Cs2Mn(PO4)Br3 (space group P21/c) by ML-r2SCAN+U → stiffness coefficient c66 10.0 GPa